Learned estimates of DFT results (not simulated directly):

V(110) in contact with LiYF4(112) by ML-r2SCAN+rVV10 (remark: this method failed a lab check) => work of separation 0.8 J m⁻²
Pd(001) in contact with HfSiO4(100) by ML-r2SCAN+rVV10 (remark: this method failed a lab check) => work of separation 1.1 J m⁻²
Y(0001) in contact with ε-TaN-structured TaN(11−20) by ML-r2SCAN+rVV10 (remark: this method failed a lab check) => work of separation 3.3 J m⁻²
Au(001) in contact with CaWO4(001) by ML-r2SCAN+rVV10 (remark: this method failed a lab check) => work of separation 0.5 J m⁻²
Cu(001) in contact with α-silicon nitride-structured Si3N4(10−10) by ML-r2SCAN+rVV10 (remark: this method failed a lab check) => work of separation 2.1 J m⁻²
Rh(001) in contact with MgAl2O4(001) by ML-r2SCAN+rVV10 (remark: this method failed a lab check) => work of separation 1.1 J m⁻²
Os(0001) in contact with BiOCl(001) by ML-r2SCAN+rVV10 (remark: this method failed a lab check) => work of separation 0.5 J m⁻²
Ca(001) in contact with rutile-structured SiO2(100) by ML-r2SCAN+rVV10 (remark: this method failed a lab check) => work of separation 0.7 J m⁻²
V(110) in contact with SrVO3(110) by ML-r2SCAN+rVV10 (remark: this method failed a lab check) => work of separation 3.3 J m⁻²
Pd(111) in contact with KBr(110) by ML-r2SCAN+rVV10 (remark: this method failed a lab check) => work of separation 0.7 J m⁻²
Os(0001) in contact with ScN(001) by ML-r2SCAN+rVV10 (remark: this method failed a lab check) => work of separation 2.1 J m⁻²